Surrogate-model predictions

4H-SiC, Ti in place of one Si atom next to interstitial Be by surrogate HSE06 -> complex binding energy for total charge 0 0.79 eV
cubic BN, C on N's site next to F on N's site by ML-estimated HSE06 -> binding energy associated with C_N(-1) + F_N(0) → C_N–F_N(-1) 0.51 eV
InGaZnO4 in P2/m, 1NN complex of the Ag-on-In substitution with Lu occupying one Ga site, an ordered alloy by ML-predicted HSE06 -> complex binding energy, Ag_In(-2) + Lu_Ga(0) → Ag_In–Lu_Ga(-2) 0.13 eV
diamond-cubic Ge in Fd-3m, Au on Ge's site next to S on Ge's site by ML-estimated HSE06 -> energy lowering upon pairing, Au_Ge(-1) + S_Ge(0) → Au_Ge–S_Ge(-1) 1.5 eV
hexagonal La2O3, vacant La site paired with a Cu atom at an interstitial site by ML-estimated HSE06 -> neutral binding energy 6.36 eV
β-Ga2O3, 1NN complex of Fe substituting for Ga with As occupying one O site by ML-HSE06 -> charge-conserving binding energy for As_O(0) + Fe_Ga(0) → As_O–Fe_Ga(0) 0.4 eV
zinc-blende InP in F-43m, Co_i defect and Ga occupying one In site side by side by surrogate HSE06 -> binding energy when E_F lies at mid-gap 0.1 eV
sapphire (Al2O3), chlorine in place of one oxygen atom paired with substitutional scandium on the aluminum sublattice by ML-estimated HSE06 -> reaction energy gain for Cl_O(+1) + Sc_Al(-1) → Cl_O–Sc_Al(0) 1.03 eV
zinc-blende GaP, Hf_Ga-Zn_Ga pair by estimated HSE06 -> binding energy of the neutral pair 2.62 eV
rutile SnO2, Ga on Sn's site next to Zr on Sn's site by ML-estimated HSE06 -> neutral binding energy 0.28 eV
zinc-blende GaAs, Mg-on-Ga substitution in the first coordination shell of the La-on-Ga substitution by ML-HSE06 -> stabilization energy of the pair in La_Ga(0) + Mg_Ga(-1) → La_Ga–Mg_Ga(-1) 0.02 eV
α-SnO in P4/nmm, nearest-neighbor pair of a missing O atom and Sr in place of one Sn atom by ML-HSE06 -> binding energy (attraction positive) for Sr_Sn(0) + v_O(+2) → Sr_Sn–v_O(+2) 0.14 eV
monoclinic HfO2 in P21/c, C_i-F_i pair by ML-estimated HSE06 -> charge-conserving binding energy for C_i(+2) + F_i(-1) → C_i–F_i(+1) 1.48 eV
HfZrO4 in Pc, substitutional Ti on the Zr site as a nearest neighbour of substitutional Na on the Hf site, an ordered alloy by ML-predicted HSE06 -> reaction energy gain for Na_Hf(0) + Ti_Zr(0) → Na_Hf–Ti_Zr(0) 0.45 eV
wurtzite AlN in P63mc, Mn on Al's site next to Y on Al's site by ML-predicted HSE06 -> binding energy (positive if they attract) (Mn_Al(+1) + Y_Al(0) → Mn_Al–Y_Al(+1)) 0.22 eV
cubic CaF2, Te on F's site next to interstitial Cl by ML-estimated HSE06 -> complex binding energy, Te_F(+1) + Cl_i(+1) → Te_F–Cl_i(+2) 1.89 eV
wurtzite GaN, Cd on Ga's site next to interstitial N by surrogate HSE06 -> pair binding energy at total charge -1 0.18 eV
GaSb-I, Li on Ga's site next to Te on Sb's site by ML-predicted HSE06 -> binding energy for Li_Ga(-2) + Te_Sb(+1) → Li_Ga–Te_Sb(-1) 0.81 eV
tetragonal GeO2, boron replacing a germanium atom next to a manganese atom at an interstitial site by ML-HSE06 -> pair binding energy (B_Ge(-1) + Mn_i(+2) → B_Ge–Mn_i(+1)) 2.07 eV
SiGe, ordered as zinc blende (the real alloy is random), Cu_Ge-P_Ge pair by estimated HSE06 -> binding energy associated with Cu_Ge(-2) + P_Ge(+1) → Cu_Ge–P_Ge(-1) 0.75 eV
α-quartz SiO2, S_O-Y_Si pair by estimated HSE06 -> binding energy for E_F pinned at mid-gap 0.52 eV
wurtzite ZnO, yttrium substituting for zinc next to an oxygen vacancy by ML-estimated HSE06 -> charge-neutral pair binding energy -0.09 eV
zircon, ZrSiO4, Sn on Si's site next to Sn on Si's site by ML-estimated HSE06 -> pair binding energy (Sn_Si(0) + Sn_Si(+1) → Sn_Si–Sn_Si(+1)) 0.06 eV
zircon-type HfSiO4, In on the Hf site paired with substitutional P on the Si sublattice by surrogate HSE06 -> fixed-charge binding energy (q = -2) -0.02 eV
silicon, extra, interstitial Mn atom beside N replacing a Si atom by ML-HSE06 -> binding energy (positive if they attract) (N_Si(0) + Mn_i(+1) → N_Si–Mn_i(+1)) 1.86 eV
tetragonal SrTiO3 in I4/mcm, K_Ti-Re_Sr pair by ML-predicted HSE06 -> energy lowering upon pairing, K_Ti(-3) + Re_Sr(+3) → K_Ti–Re_Sr(0) 0.86 eV
cubic Sc2O3 in Ia-3, Ga_Sc substitution paired with a S_O substitution by surrogate HSE06 -> binding energy (attraction positive) for Ga_Sc(0) + S_O(0) → Ga_Sc–S_O(0) 1.02 eV
c-In2O3, Be at an In site next to a Ca_In substitution by ML-estimated HSE06 -> binding energy of the pair in charge state +1 1.24 eV
2H-WS2 in P63/mmc, nearest-neighbour pair of the Na_i defect and C on the S sublattice by surrogate HSE06 -> defect-pair binding energy for C_S(-1) + Na_i(+1) → C_S–Na_i(0) 0.78 eV